These calculated values have been blurred a little, so none is exact

## beta-Ga2O3 in C2/m, one Li atom in place of a host Ga atom adjacent to Zr on the Ga sublattice
approximate HSE06 results
complex binding energy for total charge +1: 0.49 eV

## wurtzite GaN, As atom occupying a N site paired with Zn on the Ga site
approximate HSE06 results
remark: As_N–Zn_Ga(+3) can rearrange into a lower defect; As_N–Zn_Ga can rearrange into a lower defect
binding energy at E_F = the valence band's top: 1.48 eV

## 4H-SiC, nearest-neighbor pair of Ti on the Si site and C substituting for Si
approximate HSE06 results
binding energy (positive if they attract) (C_Si(0) + Ti_Si(-1) → C_Si–Ti_Si(-1)): 0.54 eV

## silicon, Ge_Si substitution paired with a H_i interstitial
approximate HSE06 results
Fermi-level-dependent binding energy at mid-gap: -0.26 eV

## rhombohedral perovskite LaAlO3, Mg on Al's site next to interstitial H
approximate HSE06 results
pair binding energy at total charge +2: 0.14 eV

## theta-Al2O3, vacancy on the O site beside Ga substituting for Al
approximate HSE06 results
energy lowering upon pairing, Ga_Al(0) + v_O(-1) → Ga_Al–v_O(-1): 1.53 eV

## monoclinic ZrO2, Si on Zr's site next to Si on Zr's site
approximate HSE06 results
remark: some electrons of Si_Zr–Si_Zr(-2) may be the host's own; some electrons of Si_Zr(-2) may be the host's own
binding energy (positive if they attract) (Fermi level at the conduction band's bottom): 0.65 eV

## HfO2 in Pca21, Y substituting for Hf as a nearest neighbour of Ta occupying one Hf site
approximate HSE06 results
remark: some electrons of Ta_Hf–Y_Hf(-5) may be the host's own; Ta_Hf–Y_Hf(-5) may not be converged; some electrons of Ta_Hf(-4) may be the host's own
binding energy associated with Ta_Hf(-4) + Y_Hf(-1) → Ta_Hf–Y_Hf(-5): -0.62 eV